| Compound | Space group | Theory | Electron effective mass m* [mₑ] |
|---|---|---|---|
| H9Si3N | P-1 | ML-r²SCAN+rVV10 | 0.93 |